ML estimates:

* BiClSe2Sn in No. 12: ML-r2SCAN+rVV10 hole mass 0.47 m_e
* H10N4O2S8Sb4Sc3 in No. 14, (11-1) surface, from the bulk band edges: ML-r2SCAN+rVV10 ionization energy 4.87 eV
* FePt5Rh6 in No. 71, (150) surface: ML-RPBE adsorption energy of H by RPBE -0.44 eV
* Pb (001) coating on BaWO4 (001): ML-r2SCAN+rVV10 (remark: this method failed a lab check) work of separation 0.30 J/m²
* 4H-SiC (0001) with a PdTe overlayer: ML-r2SCAN with HSE06 band edges (remark: this method failed a lab check) electron barrier 1.23 eV
* As32Be16Ge15Sn in No. 81: ML-r²SCAN mean lattice thermal conductivity with one isotope of each element at 300 K by the Boltzmann equation in r2SCAN 37 W/(m K)
* B23.9Ge13.4O62.7 glass: ML-r2SCAN+rVV10 (remark: a learned potential made the glass) density 2.61 g/cm³
* Au (111) coating on Ta2O5 (111): ML-r2SCAN+rVV10 with HSE06 band edges electron barrier 1.64 eV